Machine-learning estimates, not calculations

| Crystal | Space group | Case | Theory | Result |
|---|---|---|---|---|
| MgO | Fm-3m | Ga on O's site next to N on O's site | ML-predicted HSE06 | binding energy when E_F lies at mid-gap 1.45 eV |
| cubic Sc2O3 | - | Ti_Sc-Fe_i complex | estimated HSE06 | defect-pair binding energy for Ti_Sc(+1) + Fe_i(+3) → Ti_Sc–Fe_i(+4) -0.57 eV |
| wurtzite AlN | P63mc | N at an interstitial site as a nearest neighbour of one H atom in an interstitial position | ML-estimated HSE06 | binding energy (Fermi level at the valence band's top) -0.83 eV |
| monoclinic ZrO2 | P21/c | substitutional Se on the O site with Sr on the Zr sublattice as its nearest neighbour | ML-estimated HSE06 | charge-conserving binding energy for Se_O(+4) + Sr_Zr(0) → Se_O–Sr_Zr(+4) 1.56 eV |
| zinc-blende ZnTe | - | Ag on the Zn site next to substitutional N on the Te sublattice | surrogate HSE06 | pair binding energy (Ag_Zn(-1) + N_Te(-1) → Ag_Zn–N_Te(-2)) -0.11 eV |
| orthorhombic Si2N2O | - | nearest-neighbor pair of a Be interstitial and substitutional K on the Si sublattice | surrogate HSE06 | stabilization energy of the pair in K_Si(-3) + Be_i(0) → K_Si–Be_i(-3) 1.23 eV |
| o-HfO2 | Pca21 | As_Hf-Cd_Hf pair | estimated HSE06 | pair binding energy (As_Hf(-1) + Cd_Hf(-2) → As_Hf–Cd_Hf(-3)) 0.03 eV |
| wurtzite ZnO | - | Cu_Zn-Hf_Zn complex | ML-predicted HSE06 | fixed-charge binding energy (q = +2) 0.14 eV |
| beta-SiC | - | Li at an interstitial site and the B-on-C substitution on neighbouring sites | ML-HSE06 | charge-neutral pair binding energy 2.49 eV |
| zinc-blende GaAs | - | N in place of one As atom paired with an extra, interstitial Cl atom | surrogate HSE06 | pair binding energy at total charge 0 0.72 eV |
| zinc-blende GaP | - | Br occupying one P site adjacent to the Be_Ga substitutional defect | ML-estimated HSE06 | binding energy (positive if they attract) (Be_Ga(-1) + Br_P(+2) → Be_Ga–Br_P(+1)) 1.14 eV |
| quartz (SiO2) | P3221 | Be_Si-Te_O pair | ML-estimated HSE06 | binding energy (positive if they attract) (Be_Si(-2) + Te_O(0) → Be_Si–Te_O(-2)) 0.97 eV |
| diamond cubic Si | - | palladium at a silicon site paired with an extra, interstitial silicon atom | surrogate HSE06 | binding energy (positive if they attract) (Fermi level at the conduction band's bottom) 2.32 eV |
| cubic C | Fd-3m | C self-interstitial adjacent to a substitutional vanadium dopant | ML-DFT-HSE06 | binding energy (positive if they attract) (vanadium_C(+1) + C_i(+1) → vanadium_C–C_i(+2)) 2.06 eV |
| quartz-type GeO2 | - | substitutional Nb on the Ge sublattice beside Lu replacing a Ge atom | ML-predicted HSE06 | binding energy for all-neutral constituents 3.9 eV |
| β-Si3N4 | P63/m | Al-on-Si substitution paired with one Ga atom in place of a host Si atom at nearest-neighbour distance | surrogate HSE06 | association energy for Al_Si(-1) + Ga_Si(-1) → Al_Si–Ga_Si(-2) -0.74 eV |
| Hf0.5Zr0.5O2 in hafnia's polar orthorhombic form, with Hf and Zr in alternate (001) planes | - | complex of Ga on the Hf site and an extra, interstitial Cr atom | ML-estimated HSE06 | fixed-charge binding energy for Ga_Hf(-1) + Cr_i(-2) → Ga_Hf–Cr_i(-3) 0.52 eV |
| β-Ga2O3 | C2/m | Cl interstitial adjacent to the Mg-on-Ga substitution | ML-predicted HSE06 | binding energy (positive if they attract) (Mg_Ga(0) + Cl_i(+1) → Mg_Ga–Cl_i(+1)) 0.73 eV |
| tetragonal SnO | - | Be substituting for Sn immediately neighbouring Li at an interstitial site | ML-estimated HSE06 | binding energy (positive if they attract) (between neutral defects) 0.72 eV |
| molybdenite (MoS2) | P63/mmc | N at a S site beside Lu substituting for Mo | surrogate HSE06 | binding energy for E_F pinned at the conduction band's bottom -0.16 eV |
| zinc-blende ZnSe | - | nearest-neighbour configuration of a single Hf atom replacing Zn and the V_Se defect | ML-predicted HSE06 | defect-pair binding energy for Hf_Zn(+2) + v_Se(+2) → Hf_Zn–v_Se(+4) -1.5 eV |
| rutile SnO2 | - | Mn on the Sn sublattice and substitutional In on the Sn site side by side | ML-HSE06 | neutral-state association energy 1.15 eV |
| bixbyite In2O3 | - | C on O's site next to interstitial O | ML-predicted HSE06 | binding energy of the +4 complex 3.01 eV |
| zinc-blende SiGe | F-43m | H_i interstitial paired with interstitial silicon, an ordered alloy | surrogate HSE06 | binding energy (Fermi level at mid-gap) 1.99 eV |
| InGaZnO4 | P2/m | complex of Sr at an In site and a Cr interstitial, an ordered alloy | estimated HSE06 | defect-pair binding energy for Sr_In(0) + Cr_i(+3) → Sr_In–Cr_i(+3) 1.44 eV |
| zinc-blende BAs | - | Mg on the B site paired with the B vacancy | ML-predicted HSE06 | pair binding energy (Mg_B(-1) + v_B(-1) → Mg_B–v_B(-2)) 0.43 eV |
| zinc-blende InP | - | Ba_In-Fe_i pair | ML-HSE06 | complex binding energy, Ba_In(-1) + Fe_i(0) → Ba_In–Fe_i(-1) 0.22 eV |
| hafnon, HfSiO4 | - | Ge on Hf's site next to interstitial Cu | ML-HSE06 | complex binding energy for total charge +2 0.66 eV |
| alpha-GaN | - | Br on N's site next to interstitial K | ML-predicted HSE06 | binding energy when E_F lies at the conduction band's bottom 0.12 eV |
| h-BN | - | Se on the N sublattice immediately neighbouring the Cu interstitial | estimated HSE06 | defect-pair binding energy for Se_N(+1) + Cu_i(+1) → Se_N–Cu_i(+2) -0.95 eV |
| α-Al2O3 | R-3c | one Ni atom in an interstitial position and the Mg-on-Al substitution side by side | ML-estimated HSE06 | binding energy with the Fermi level at mid-gap 0.66 eV |
| anatase TiO2 | - | Al atom occupying a Ti site next to a Mo atom occupying a Ti site | surrogate HSE06 | binding energy of the -1 complex 0.03 eV |